Estimates, from a fitted model

# ML-estimated bulk modulus [GPa]; ML-estimated energy of formation [eV/atom]; ML-estimated shear modulus [GPa]
Zn₃Al₂Ge₆O₁₈: 130, -2.2, 52
hexagonal Gd₀.₁Y₀.₉ (P6₃/mmc, No. 194): 41, -0.09, 24.4
AgMn(SiO₃)₂: 110, -2.4, 47.8
I₁.₈Br₀.₂O₅: 30, -0.23, 15.2
Ga13Zr2: 80, -0.33, 43.0
Mg1.03Fe1.97O4: 170, -2.1, 69
K2CuO2: 44, -1.3, 18.8
orthorhombic In₅Nb₆ (Ibam, No. 72): 130, -0.12, 69